Estimated by a model fitted to DFT

| compound | method | remark | interfacial work of separation [J/m2] |
|---|---|---|---|
| P6222 NbSi2(0001) on P-6m2 MoP(10-11) | surrogate r2SCAN+rVV10 | - | 4.2 |
| orthorhombic ScAlN$_{2}$ (010) [wurtzite (10-10)]/chalcopyrite CuAlTe$_{2}$ (110) | surrogate r2SCAN+rVV10 | - | 1.2 |
| tetragonal InGaP$_{2}$ (100) [zincblende (110)]/cubic ZnSe (110) | surrogate r2SCAN+rVV10 | - | 1.4 |
| tetragonal SrGa$_{4}$ (103)/rhombohedral Ni$_{3}$Se$_{2}$ (10$\bar{1}$1) | surrogate r2SCAN+rVV10 | - | 1.1 |
| hexagonal Cd (10$\bar{1}$0)/tetragonal AgAlS$_{2}$ (101) | surrogate r2SCAN+rVV10 | this method failed a lab check: work of separation | 0.9 |
| I41/amd HfSiO4(101) on C2/m Ca3V2O8(11-2) | surrogate r2SCAN+rVV10 | - | 1.8 |
| orthorhombic Fe$_{3}$Al$_{2}$Si$_{4}$ (001)/rhombohedral NaYS$_{2}$ (0001) | surrogate r2SCAN+rVV10 | this method failed a lab check: work of separation | 0.4 |
| half-Heusler VFeSb (100)/cubic ZnGa$_{2}$O$_{4}$ (100) | surrogate r2SCAN+rVV10 | - | 2.4 |
| fcc Ag (110)/tetragonal Ba$_{2}$HfS$_{4}$ (110) | surrogate r2SCAN+rVV10 | this method failed a lab check: work of separation | 0.8 |
| scheelite-type ZrGeO$_{4}$ (112)/cubic KBr (100) | surrogate r2SCAN+rVV10 | - | 0.5 |
| hexagonal Pt$_{2}$Ge (11$\bar{2}$1)/fcc Rh (100) | surrogate r2SCAN+rVV10 | - | 3.8 |
| trigonal SnS$_{2}$ (0001)/hexagonal AlN (0001)B | surrogate r2SCAN+rVV10 | - | 0.8 |